Estimated by a model fitted to DFT

Formula & Method & Remark & Result \\
\hline
rhombohedral MoS$_{2}$ (0001) with a monoclinic Ta$_{2}$O$_{5}$ (100) overlayer & surrogate r2SCAN+rVV10 & - & work of separation per unit area 0.4 J/m2 \\
tetragonal W$_{5}$Si$_{3}$ (101) with a bcc Na (110) overlayer & surrogate r2SCAN+rVV10 & - & work of separation per unit area 1.5 J/m2 \\
orthorhombic BaGeO$_{3}$ (001) with an α-Mg$_{3}$Sb$_{2}$ (10-11) overlayer & surrogate r2SCAN+rVV10 & - & work of separation per unit area 0.7 J/m2 \\
tetragonal Ba$_{4}$Sb$_{2}$O (001) with a cubic HfN (100) overlayer & surrogate r2SCAN+rVV10 & this method failed a lab check: work of separation & work of separation per unit area 0.8 J/m2 \\
Ce (001) on top of tungsten carbide-type MoC (10−10) & surrogate r2SCAN+rVV10 & this method has passed no lab check, and failed one on pairs that react & interface separation energy 4.2 J/m2 \\
hexagonal Ho (0001) with a hexagonal Tc (10-11) overlayer & surrogate r2SCAN+rVV10 & - & work of separation per unit area 4 J/m2 \\
antiperovskite Sr$_{3}$BiN (110) with an antiperovskite Ti$_{3}$AlN (110) overlayer & surrogate r2SCAN+rVV10 & this method failed a lab check: work of separation & work of separation per unit area 1.9 J/m2 \\
hexagonal Zn (10-10) with an α-V$_{3}$S (110) overlayer & surrogate r2SCAN+rVV10 & - & work of separation per unit area 2.5 J/m2 \\
R-3m Ti5Al2C3(0001) on P63/mmc SrIn2P2(0001) & surrogate r2SCAN+rVV10 & this method failed a lab check: work of separation & work of separation per unit area 3 J/m2 \\
antiperovskite Sr$_{3}$BiN (110) with a cubic RuAl (100) overlayer & surrogate r2SCAN+rVV10 & this method failed a lab check: work of separation & work of separation per unit area 2.3 J/m2 \\
cubic TiN (100) with a CaCu5-type YCo$_{5}$ (10-10) overlayer & surrogate r2SCAN+rVV10 & - & work of separation per unit area 2.8 J/m2 \\
antiperovskite Na$_{3}$OCl (110) with a monoclinic CuAl (11-2) overlayer & surrogate r2SCAN+rVV10 & this method failed a lab check: work of separation & work of separation per unit area 1.1 J/m2 \\
tetragonal CoPt (001) with a trigonal Zr$_{5}$Te$_{6}$ (10-11) overlayer & surrogate r2SCAN+rVV10 & - & work of separation per unit area 2.3 J/m2 \\
Pm-3m Pd3Sn(111) on Pm-3m TiIr3(111) & surrogate r2SCAN+rVV10 & - & work of separation per unit area 4.2 J/m2 \\
orthorhombic W$_{2}$C (101) with a tetragonal CuAu (001) overlayer & surrogate r2SCAN+rVV10 & - & work of separation per unit area 4.2 J/m2 \\
Pm-3m Sr3BiN(110) on Fm-3m KCl(100) & surrogate r2SCAN+rVV10 & - & work of separation per unit area 0.4 J/m2 \\